Neural-network predictions for materials that may not exist

According to ML-r2SCAN+rVV10, a-(TiO2)0.552(SiO2)0.343(Nb2O5)0.105 (remark: a learned potential made the glass) has a formation energy of -3.08 eV per atom.
According to ML-r2SCAN+rVV10, a-Ge46As19Te35 (remark: a learned potential made the glass) has a formation energy of 0.09 eV per atom.
At the ML-r2SCAN+rVV10 level, amorphous Nb0.54Si0.46Ox (remark: a learned potential made the glass) shows a formation energy of -2.89 eV per atom.
At the ML-r2SCAN+rVV10 level, a-(GeO2)0.48(ZnO)0.24(BaO)0.18(SiO2)0.1 (remark: a learned potential made the glass) shows a formation energy of -2.12 eV per atom.